Surrogate-model predictions for real and hypothetical materials (not calculations).

BaTi₈Sn₇O₂₄ in R3 by ML-r²SCAN → bulk modulus B 37 GPa
CoNb2O6 in P42/mnm by ML-r2SCAN+U and HSE06 → static εr 56
Sr₃HfTiGeO₉ in P1̄ by ML-r²SCAN → electron band mass 1.5 m_0
Ba₃(VO₄)₂ in P4̄2₁c by ML-r²SCAN → direction-averaged coefficient of linear thermal expansion (CLTE) at 300 K 14 10⁻⁶/K
CuNiGa2 in Cmcm, neutral Ni vacancy, Ni-rich by ML-r²SCAN → formation energy E_f 0.9 eV
a-Ge–As–Se–S (38 at.% Ge, 14 at.% As, 32 at.% Se and 16 at.% S) by ML-r2SCAN+rVV10 (remark: a learned potential made the glass) → density (d) 4.3 g/cm^3
Li₂Se₂O₇ in P1̄, at 300 kelvin by ML-r²SCAN → phonon thermal conductivity of the isotopically pure crystal 1.9 W/mK
AgLaSe₂ in P4̄2₁m by ML-r2SCAN+rVV10 → electron band mass 0.4 m_0